README: all listed values are machine-learned estimates of what the stated method would give and should not be cited as calculations or measurements. Some random noise has been added.

For a system consisting of a F–C defect pair (F_i–C_P) in 3C-GaP, the surrogate DFT-HSE06 binding energy (positive if they attract) (between neutral defects) is about 0.5 eV.
Modelling Ca incorporated on the Hf sublattice adjacent to Nb incorporated on the Hf sublattice (Ca_Hf–Nb_Hf) in m-HfO2 with surrogate DFT-HSE06, one finds that the binding energy of the complex for neutral defects (isolated defects minus complex) is 4.7 eV.
The binding energy E<sub>b</sub> for neutral pair from neutral constituents (positive = bound) for a pair made of an oxygen substitutional on tellurium and a zirconium interstitial in cubic zinc telluride, according to surrogate DFT-HSE06, is about 1.33 eV.
The table lists the surrogate DFT-HSE06 binding energy of the complex for neutral pair from neutral constituents (> 0 is attractive) for the Li-vacancy pair (LiHf–VHf) in monoclinic HfO₂ (P2₁/c) as 0.3 eV.
We consider a pair of adjacent defects in monolayer MoTe2 comprising the Ca_Te substitutional defect and an empty Te lattice site (remark: all defects neutral), for which the surrogate DFT-HSE06 defect-pair binding energy is 0.47 eV.
[surrogate DFT-HSE06] The E_bind (neutral defects, energy cost of separating the pair) for a Mn–Mn defect pair (Mnᵢ–Mnᵢ) in wurtzite ZnO is about 2.6 eV.
For a vacancy–selenium defect pair (Vac_Sn–Se_O) in rutile stannic oxide, the E_bind (energy released on pairing) for neutral pair from neutral constituents at the surrogate DFT-HSE06 level of theory is 7.8 eV.
Surrogate DFT-HSE06 predicts the binding energy for neutral defects (> 0 is attractive) for the Mn interstitial adjacent to the vanadium interstitial in GaN to be 2.47 eV.
The table lists the surrogate DFT-HSE06 binding energy (neutral pair from neutral constituents, positive if bound) for H on Te's site next to Se on Te's site in ZnTe (F-43m) as 0.0 eV.
Result for the vacancy-Zr pair (V<sub>P</sub>–Zr<sub>Ga</sub>) in gallium phosphide, surrogate DFT-HSE06 level, binding energy of the complex (neutral defects, > 0 is attractive): 1.68 eV.
With surrogate DFT-HSE06, the complex binding energy for neutral defects (positive if bound) for Sr substituting for Zn adjacent to a H interstitial defect (Sr(Zn)–H(i)) in ZnTe (zinc telluride) is 0.6 eV.
